Estimated by a model fitted to DFT

film of hexagonal HfB2 (11-20) on orthorhombic CrB (010) by ML-estimated r²SCAN+rVV10 -> interfacial work of separation 5.09 J/m²
film of fluorite-type RaF2 (111) on tetragonal Cu2HgGeS4 (110) by ML-estimated r²SCAN+rVV10 -> interfacial work of separation 1.09 J/m²
Fd-3m LaPt2(110) on Fm-3m K2PtCl6(110) by ML-estimated r²SCAN+rVV10 (remark: this method failed a lab check: work of separation) -> interfacial work of separation 2.01 J/m²
film of tetragonal TaAs (101) on fcc Th (110) by ML-estimated r²SCAN+rVV10 -> interfacial work of separation 2.89 J/m²
film of orthorhombic Fe3C (010) on hexagonal HfB2 (11-20) by ML-estimated r²SCAN+rVV10 -> interfacial work of separation 4.08 J/m²
film of orthorhombic Ni2Ge (100) on hexagonal Tm (10-10) by ML-estimated r²SCAN+rVV10 -> interfacial work of separation 3.59 J/m²
film of hexagonal Be (0001) on orthorhombic BiTi8O7 (010) by ML-estimated r²SCAN+rVV10 -> interfacial work of separation 1.78 J/m²
film of orthorhombic YSi (111) on orthorhombic FeP2 (101) by ML-estimated r²SCAN+rVV10 (remark: this method failed a lab check: work of separation) -> interfacial work of separation 2.53 J/m²
film of tetragonal Mo5Ge3 (110) on α2-Ti3Al (10-10) by ML-estimated r²SCAN+rVV10 -> interfacial work of separation 4.09 J/m²
I4/mcm TiSb2(101) on P4/nmm Ta2Se(001) by ML-estimated r²SCAN+rVV10 -> interfacial work of separation 0.53 J/m²
film of orthorhombic SrRuO3 (010) on orthorhombic SrBi2Ta2O9 (100) by ML-estimated r²SCAN+rVV10 (remark: this method failed a lab check: work of separation) -> interfacial work of separation 1.76 J/m²
film of 4H-CdBr2 (0001) [4H polytype] on cubic RbBr (100) by ML-estimated r²SCAN+rVV10 -> interfacial work of separation 0.19 J/m²
film of orthorhombic KO (110) on rhombohedral YOF (01-12) by ML-estimated r²SCAN+rVV10 -> interfacial work of separation 0.65 J/m²
film of fcc Cu (110) on γ′-Cu3Al (100) by ML-estimated r²SCAN+rVV10 -> interfacial work of separation 2.98 J/m²
film of hexagonal Ru (10-11) on tetragonal NbPd3 (001) by ML-estimated r²SCAN+rVV10 -> interfacial work of separation 5.7 J/m²
I4/mcm CuAl2(110) on Pn-3m Cu2O(110) by ML-estimated r²SCAN+rVV10 (remark: this method failed a lab check: work of separation) -> interfacial work of separation 2.21 J/m²
film of SiC (110) [F-43m] on trigonal SnS2 (0001) by ML-estimated r²SCAN+rVV10 -> interfacial work of separation 0.86 J/m²
film of L21 Co2MnAl (100) on tetragonal FePt (100) by ML-estimated r²SCAN+rVV10 -> interfacial work of separation 5.33 J/m²
P-4m2 AlInAs2(001) [zincblende (100)] on P-4m2 InGaAs2(001) [zincblende (100)] by ML-estimated r²SCAN+rVV10 -> interfacial work of separation 1.13 J/m²
Tl (0001)/wolframite-type MgWO4 (010) by ML-estimated r²SCAN+rVV10 (remark: this method failed a lab check: a work of adhesion's change between two substrates) -> interfacial work of separation 0.42 J/m²
film of cubic Ca (111) on hexagonal Nb2AlC (0001) by ML-estimated r²SCAN+rVV10 -> interfacial work of separation 2.15 J/m²
Fm-3m Rh(111) on P6/mmm NbB2(11-20) by ML-estimated r²SCAN+rVV10 -> interfacial work of separation 4.92 J/m²
Pm-3m LaB6(111) on Fd-3m LiGa(111) by ML-estimated r²SCAN+rVV10 -> interfacial work of separation 1.13 J/m²
film of trigonal HfS2 (0001) on orthorhombic Ag2O3 (010) by ML-estimated r²SCAN+rVV10 -> interfacial work of separation 1.03 J/m²
La(001) on Ni2Si(100) (Co2Si structure) by ML-estimated r²SCAN+rVV10 (remark: this method has passed no lab check, and failed one on pairs that react) -> interfacial work of separation 3.2 J/m²
P63/mmc Tl(10-11) on P63/mmc YSF(0001) by ML-estimated r²SCAN+rVV10 (remark: this method failed a lab check: work of separation) -> interfacial work of separation 0.42 J/m²
film of orthorhombic Pt2Ge3 (100) on rhombohedral Ni3Se2 (01-12) by ML-estimated r²SCAN+rVV10 -> interfacial work of separation 1.66 J/m²
film of body-centered tetragonal In (101) on α-Cr2O3 (0001) by ML-estimated r²SCAN+rVV10 (remark: this method failed a lab check: work of separation) -> interfacial work of separation 1.33 J/m²
film of rhombohedral Sb2TeSe2 (0001) on orthorhombic Ba2ZnSb2 (110) by ML-estimated r²SCAN+rVV10 -> interfacial work of separation 0.39 J/m²
I4/mmm TaNi2(110) on Fd-3m Ge(100) by ML-estimated r²SCAN+rVV10 (remark: this method failed a lab check: work of separation) -> interfacial work of separation 2.72 J/m²
film of hexagonal Hf (0001) on wurtz-stannite AgCd2GaS4 (100) by ML-estimated r²SCAN+rVV10 (remark: this method failed a lab check: work of separation) -> interfacial work of separation 2.86 J/m²
film of MAX-phase Ti2GaN (0001) on hexagonal Ti (0001) by ML-estimated r²SCAN+rVV10 -> interfacial work of separation 4.96 J/m²